Estimates, from a fitted model

monoclinic Na3ErF6 (P21/c) sample notes — ML-estimated energy gap should be 10.26 electron volts.
K2CaTa2O7 sample notes — ML-estimated energy gap should be 4.14 electron volts.